Surrogate-model predictions for known or invented materials (not first-principles results)

ML-DD-RSH-CAM run on Cu2Ga2Te3S (C2), Ge_Ga (remark: further charges may be stable) finished: (0/-1) CTL above the VBM = 1.18 eV
ML-HSE06 run on NaAsS2 (Cc), V_Na (remark: further charges may be stable) finished: (0/-1) CTL above the VBM = 0.47 eV